# Properties predicted by machine learning for materials that may not exist (not calculations)

Ti₃Nb₄CoNi₂Ir₆ (P-4m2, No. 115) by ML-r2SCAN => C66 104.5 GPa
Mg₄RuIrSn₂ (P-6m2, No. 187) by ML-r2SCAN => density of states at the Fermi level 0.583 per eV per atom
Sm₂V₂O₇ (Fd-3m, No. 227) by ML-r2SCAN+U (remark: 4f levels left out) => predicted smallest direct band-gap energy Eg,dir 0.84 eV
Cu₂WO₅ (C2/c, No. 15) by ML-r2SCAN+U => energy separation to the next valence band of the same spin 0.008 eV
Ba₂Cu₃ZnGe₄ (P-4m2, No. 115) by ML-r2SCAN => color coordinate L* 70.1
YbSe2 (I4/mcm) by ML-HSE06 => bandgap calculated with spin–orbit coupling (SOC) 0.10 eV
K₄Hf₂Sn₆WO₁₉ (P2₁, No. 4) by ML-r2SCAN+U shifted to the HSE06 gap => ideal solar conversion efficiency of a 0.5 micron thick PV cell without phonon-assisted absorption 7.8 %
Na₂HTeSO₅F₃ (P2₁/c, No. 14) by ML-r2SCAN with spin–orbit coupling => spin splitting of the valence band 0.00 meV